Task: estimate the ML-r2SCAN+rVV10 result for amorphous 43.9In2O3·34.5WO3·21.6SnO2 (remark: a learned potential made the glass).
Answer: Young's modulus of elasticity 91 GPa

Task: estimate the ML-r2SCAN meta-GGA result for nickel containing dissolved thallium at 450 kelvin.
Answer: grain-boundary segregation free energy ΔG_seg -0.99 eV

Q: What does ML-RPBE give for the (10-16) facet of nickel bismuthide (No. 194)?
A: The Ead of S using RPBE is -0.64 eV.

Q: What does ML-r2SCAN+rVV10 give for amorphous 71CaO·20SnO2·9WO3 (remark: a learned potential made the glass)?
A: The Young's modulus of elasticity is 79 GPa.

Task: estimate the ML model of a learned potential result for amorphous Ge12Ga13Se52S23.
Answer: mass density 3.77 g/cm³

Q: What does ML-r2SCAN meta-GGA give for a ScRh3 contact to AlP(001)?
A: The specific interfacial energy is -0.16 J/m^2.

Task: estimate the ML-r2SCAN+rVV10 result for Rb4Zn9C3O19 (No. 10).
Answer: estimated VBM–CBM gap 2.39 eV

Task: estimate the ML-r2SCAN meta-GGA result for a neutral lattice vacancy in germanium (No. 141) (germanium-rich environment).
Answer: E_f 1.51 eV

Task: estimate the ML-r2SCAN with HSE06 band edges result for an Y-on-Se substitution in magnesium selenide (No. 225) (at the allowed chemical potentials that minimize its formation energy) (remark: further charges may be stable).
Answer: formation energy with the Fermi level at midgap 2.28 eV

Q: What does ML-HSE06 hybrid DFT give for a N-on-O substitution in silver(I) sulfite (No. 14) (remark: further charges may be stable)?
A: The charge-state transition level (0/-1) referenced to the VBM is 0.96 eV.

Q: What does ML-r2SCAN+rVV10 with HSE06 band edges give for a Nb3Pt(110)/AlSb(110) stack (remark: this method failed a lab check)?
A: The n-SBH is 0.95 eV.

Q: What does ML-r2SCAN+rVV10 with HSE06 band edges give for K(110) in contact with spinel-structured MgGa2O4(001)?
A: The n-SBH is 0.22 eV.